Estimated by a model fitted to DFT

compound, space group, system, theory, remark, result
α-Al2O3, -, S in place of one O atom next to a missing O atom, estimated HSE06, shallow levels aren't counted, transition level above valence band (+4/+2) 0.9 eV
zinc-blende CdTe, F-43m, substitutional I on the Te site adjacent to interstitial Fe, ML-estimated HSE06, shallow levels aren't counted, position of the +2/+1 level above the VBM 0.58 eV
HfZrO4, Pc, "Ta on Hf's site next to Ta on Hf's site, an ordered alloy", ML-estimated HSE06, shallow levels aren't counted, transition level above valence band (-1/-2) 5.06 eV
monoclinic HfO2, P21/c, nearest-neighbor pair of silicon in place of one oxygen atom and lanthanum on the hafnium site, ML-estimated HSE06, shallow levels aren't counted, +3/+1 thermodynamic level (from VBM) 2.87 eV
α-GaN, -, Se on N's site next to Zn on Ga's site, ML-HSE06, shallow levels aren't counted, +1/0 ionization level above the VBM 0.02 eV
germanium, -, "complex of a Ga atom occupying a Ge site and an extra, interstitial N atom", surrogate HSE06, shallow levels aren't counted, ε(0/-1) above the valence band maximum 0.7 eV
rutile GeO2, -, single Br atom replacing O and one O atom in place of a host Ge atom on neighbouring sites, estimated HSE06, shallow levels aren't counted, transition level above valence band (+2/+1) 0.85 eV
4H-SiC, -, "extra, interstitial F atom beside Mg at a Si site", ML-HSE06, shallow levels aren't counted, (+1/0) level measured from the valence band maximum 0.52 eV
α-quartz SiO2, -, 1NN complex of the Cu interstitial with an interstitial N atom, ML-HSE06, shallow levels aren't counted, +1/0 level relative to the VBM 3.03 eV
c-Si, -, Sb at a site normally held by Si immediately neighbouring Ag on the Si sublattice, surrogate HSE06, shallow levels aren't counted, ε(+1/0) above the valence band maximum 0.35 eV
C-type Y2O3, -, Co_i-F_i pair, ML-estimated HSE06, shallow levels aren't counted, transition level above valence band (+2/+1) 1.12 eV
cubic GaAs, -, Cu_Ga-Ta_Ga complex, estimated HSE06, shallow levels aren't counted, "0/-1 level, VBM-referenced 1.11 eV"
w-AlN, -, nearest-neighbour pair of one Mn atom in place of a host Al atom and Ca at a site normally held by Al, surrogate HSE06, shallow levels aren't counted, +1/0 level relative to the VBM 1.17 eV
"crystalline InGaZnO4, with Ga and Zn ordered in rows", -, single P atom replacing O directly beside the Zn_In substitutional defect, ML-HSE06, shallow levels aren't counted, position of the +4/+2 level above the VBM 1.58 eV
hexagonal La2O3, P-3m1, Br_O-V_La pair, ML-predicted HSE06, shallow levels aren't counted, transition level above valence band (+2/0) 1.07 eV
wurtzite ZnO, P63mc, substitutional As on the O sublattice next to a Li_Zn substitution, estimated HSE06, shallow levels aren't counted, transition level above valence band (+1/0) 1.05 eV
rhombohedral perovskite LaAlO3, -, complex of substitutional beryllium on the aluminum sublattice and a V_Al vacancy, surrogate HSE06, shallow levels aren't counted, 0/-1 thermodynamic level (from VBM) 1.12 eV